These calculated values have been blurred a little, so none is exact.

Method: approximate r2SCAN (VASP, relaxed); property: energy of segregation from the bulk; structure: the sulfur impurity in a cavity of the amorphous Ti<sub>0.50</sub>Si<sub>0.50</sub> overlayer at its contact with the silicon substrate (site 1, neighbouring 2 Ti and 3 Si, sample 11); value: -2.29 eV.
At the approximate r2SCAN (Ansatz, unrelaxed, spin orbit: False) level, the energy of segregation from the bulk for Sb in a void of the film (site 1, with 4 Ti and 5 Si as neighbours) at a contact of amorphous Ti0.50Si0.50 on Si, sample 23 is 0.0 eV.
Approximate HSE06+SOC puts the energy of segregation from the bulk for sample 3 of the contact of amorphous Ti<sub>0.33</sub>(Si,Ge)0.67 on Si<sub>0.5</sub>Ge<sub>0.5</sub> with Ge replaced by P at plane 2, site 4 (2 Ge and 2 Si neighbours) at about -0.78 eV.
Within the approximate r2SCAN (VASP, relaxed) approximation, the energy of segregation from the bulk for sample 1 of the Ge/amorphous Ni<sub>0.50</sub>Ge<sub>0.50</sub> junction with C in place of Ge at site 1 of the film (neighbour shell of 4 Ge) takes the value -0.12 eV.
Entry for sample 4 of Si<sub>0.5</sub>Ge<sub>0.5</sub> contacted by amorphous Ti<sub>0.33</sub>(Si,Ge)0.67 with the Si atom at site 1 of plane 2 (adjacent to 1 Ge and 3 Si) replaced by In: approximate r2SCAN (Ansatz, on VASP's structure) energy of segregation from the bulk = -0.99 eV.
System: Sn for Si in the film (site 22, with 8 Ti and 2 Si as neighbours) at a contact of amorphous Ti0.50Si0.50 on Si, wide sample 4; functional: approximate HSE06 (VASP, unrelaxed); energy of segregation from the bulk: about 0.24 eV.
For a system consisting of S for Ge in the film (site 9, with 5 Ti, 1 Ge and 2 Si as neighbours) at a contact of amorphous Ti0.50(Si,Ge)0.50 on Si0.5Ge0.5, sample 4, the approximate HSE06+SOC energy of segregation from the bulk is about -2.62 eV.
We report the approximate r2SCAN (VASP, relaxed, k points: 6) energy of segregation from the bulk for sample 4 of Si<sub>0.5</sub>Ge<sub>0.5</sub> contacted by amorphous Ti<sub>0.33</sub>(Si,Ge)0.67 with the Si atom at site 1 of plane 5 (adjacent to 1 Ge and 3 Si) replaced by B as -0.39 eV.
Approximate r2SCAN (VASP, relaxed) predicts the energy of segregation from the bulk for C_Si on the film side of the a-Ti<sub>0.50</sub>(Si,Ge)0.50/Si<sub>0.5</sub>Ge<sub>0.5</sub> contact (wide sample 3, site 7, neighbors: 7 Ti + 2 Ge + 1 Si) to be about -0.74 eV.
